Machine-learning estimates for real and hypothetical materials (not simulated directly).

[ML-r²SCAN] ScTiCoNiAs2 (R3m), (01-11) surface, from the bulk band edges: ionization potential = 4.19 eV
[ML-HSE06 + SOC] In0.25Ga0.75Sb/AlAs0.0625Sb0.9375 on In0.875Ga0.125As(110) (remark: this method failed a lab check): barrier height for holes going from In0.25Ga0.75Sb to AlAs0.0625Sb0.9375 = 0.58 eV
[ML-r2SCAN+rVV10] amorphous Si38Ti31Hf31 oxynitride with 20% N (remark: a learned potential made the glass): formation energy per atom = -2.88 eV atom⁻¹
[ML-r2SCAN+rVV10] P4/mmm TiAlN2(001) [rock salt (100)]/Pnma ScFeO3(001) junction (remark: this method failed a lab check): separation work = 2.86 J m-2